Source of all values: a machine-learned model estimating the named method's output, not calculations or measurements. Some random noise has been added.

Property: pairing energy (isolated neutral defects minus neutral pair, positive if bound); system: the nearest-neighbour pair of interstitial Al and one C atom in place of a host Si atom in SiGe, ordered as zinc blende (the real alloy is random); ML-predicted HSE06 value: 1.1 eV.
For Li at a site normally held by Si and one vanadium atom in an interstitial position on neighbouring sites in SiGe, ordered as zinc blende (the real alloy is random), ML-predicted HSE06 gives the defect binding energy (pair and separate parts all uncharged, positive means bound) as 2.2 eV.
For a system consisting of the 1NN complex of an interstitial Pd atom with the H-on-Ge substitution in SiGe, the ML-predicted HSE06 pair dissociation energy (energy needed to split the neutral pair into isolated neutral defects) is 3.0 eV.
As for the first-neighbour pair formed by one Au atom in an interstitial position and a single Y atom replacing Ge in germanium, the neutral complex binding energy with ML-predicted HSE06 comes out at 2.33 eV.
